Output of a DFT surrogate for real and hypothetical materials (not calculations):

Th2SbSi2 (Pbam), (100) surface; ML-r²SCAN; work function φ: 3.8 eV
Th2Zr2In (No. 127), (211) surface; ML-r²SCAN; work function φ: 3.4 eV
YHfGa3 (Cmcm), (001) surface; ML-r²SCAN; work function φ: 3.9 eV
ScTi4Cu3Ir6Rh2 (No. 189), (11-20) surface; ML-r²SCAN; work function φ: 4.3 eV
Ti5In2B (I4/mcm), (211) surface; ML-r²SCAN; work function φ: 3.9 eV
Mg3RhIn3 (No. 194), (10-10) surface; ML-r²SCAN; work function φ: 3.7 eV
Hf2NpGe2H4 (No. 31), (110) surface; ML-r²SCAN; work function φ: 3.8 eV
HoCo2Sn (No. 225), (110) surface; ML-r²SCAN; work function φ: 3.7 eV
La3Ga8 (No. 71), (010) surface; ML-r²SCAN; work function φ: 3.8 eV
MgSn2Si2 (No. 139), (103) surface; ML-r²SCAN; work function φ: 4.2 eV
PrPd3S4 (Pm-3n), (321) surface; ML-r²SCAN+rVV10; work function φ: 4.8 eV
Ti4InGeC2 (No. 187), (10-11) surface; ML-r²SCAN; work function φ: 3.9 eV